At the ML-r²SCAN+rVV10 level, Be2CON2 (space group P63mc, hexagonal) (at a temperature of 300 K) shows a lattice thermal diffusivity of 25.4 mm²/s.

At the ML-r2SCAN level, Ce2MnSe4 (space group Pc, monoclinic) (at a temperature of 300 K) shows a lattice thermal diffusivity of 0.61 mm²/s.

According to ML-r²SCAN+U, MnHf(PO4)2 (space group I-4m2, tetragonal) (at a temperature of 300 K) has a lattice thermal diffusivity of 3.38 mm²/s.

According to ML-r²SCAN+U, FeTi2GeO6 (space group R3, rhombohedral) (at a temperature of 300 K) has a lattice thermal diffusivity of 1.03 mm²/s.

According to ML-r2SCAN, La4NiO7 (space group Fmm2) (at 300 K) has a lattice thermal diffusivity of 0.95 mm²/s.

At the ML-r2SCAN level, CsNiBr3 (space group Pm-3m, cubic) (at a temperature of 300 K) shows a lattice thermal diffusivity of 0.95 mm²/s.

According to ML-r2SCAN, Al5As3S3 (space group Pmm2, orthorhombic) (at a temperature of 300 K) has a lattice thermal diffusivity of 14.1 mm²/s.

At the ML-r²SCAN+rVV10 level, CsHoTe2 (space group R-3m, rhombohedral) (at a temperature of 300 K) shows a lattice thermal diffusivity of 2.17 mm²/s.

According to ML-r²SCAN+rVV10, MnGa2TeS3 (space group P1) (at 300 K) has a lattice thermal diffusivity of 4.4 mm²/s.

According to ML-r2SCAN, La2WO5(O2) (space group P21/c) (at 300 K) has a lattice thermal diffusivity of 0.76 mm²/s.

At the ML-r2SCAN level, RbGdMo2O8 (space group P2/c) (at 300 K) shows a lattice thermal diffusivity of 0.59 mm²/s.

According to ML-r2SCAN, YTl3S6 (space group P21/m, monoclinic) (at a temperature of 300 K) has a lattice thermal diffusivity of 0.49 mm²/s.